Estimates for ideal, clean interfaces

interface between La(111) and CuAl2-structured Ta₂Si(101) / ML-estimated r2SCAN+rVV10 (remark: this method has passed no lab check, and failed one on pairs that react) / work of separation W_sep 2.94 J/m²
Pd₄Se(100)/CuBr(110) / ML-estimated r2SCAN+rVV10 (remark: this method failed a lab check: work of separation) / work of separation W_sep 1.5 J/m²
TaO₂(110)/ZnCl₂(100) / ML-estimated r2SCAN+rVV10 (remark: this method failed a lab check: work of separation) / work of separation W_sep 1.06 J/m²
Fd-3m HfW2(100) on Pm-3m LaPb3(100) / ML-estimated r2SCAN+rVV10 / work of separation W_sep 2.81 J/m²
Tm(10-11)/MgPd(110) / ML-estimated r2SCAN+rVV10 / work of separation W_sep 2.55 J/m²
CoSn₂(100)/Co₂MnSi(110) / ML-estimated r2SCAN+rVV10 / work of separation W_sep 2.23 J/m²
BaPd(010)/FeCo(110) / ML-estimated r2SCAN+rVV10 / work of separation W_sep 1.68 J/m²
Pr(0001)/TaSb₂(10-1) / ML-estimated r2SCAN+rVV10 / work of separation W_sep 2.08 J/m²
interface between Ce(111) and CrB-structured VB(101) / ML-estimated r2SCAN+rVV10 (remark: this method has passed no lab check, and failed one on pairs that react) / work of separation W_sep 3.43 J/m²
PtO₂(010)/YScO₃(100) / ML-estimated r2SCAN+rVV10 / work of separation W_sep 2.01 J/m²
P4/mmm TiAl(001) on Pm-3m HoRh(100) / ML-estimated r2SCAN+rVV10 / work of separation W_sep 4.72 J/m²
Fe(110)/KLuS₂(10-14) / ML-estimated r2SCAN+rVV10 (remark: this method failed a lab check: work of separation) / work of separation W_sep 1.18 J/m²
TiSi(001)/hexagonal ZnS(0001)A / ML-estimated r2SCAN+rVV10 (remark: this method failed a lab check: work of separation) / work of separation W_sep 1.53 J/m²
interface between Rh(111) and C(001) (diamond type) / ML-estimated r2SCAN+rVV10 (remark: this method failed its lab check) / work of separation W_sep 3.93 J/m²
Mg(0001)/MgF₂(101) / ML-estimated r2SCAN+rVV10 (remark: this method failed a lab check: work of separation) / work of separation W_sep 0.52 J/m²
Ti₅Si₃(10-10)/TiB₂(10-12) / ML-estimated r2SCAN+rVV10 / work of separation W_sep 4.31 J/m²